{"formula": "amorphous B21Se79", "xc": "ML-r2SCAN+rVV10", "remark": "a learned potential made the glass", "E [GPa]": 14.4}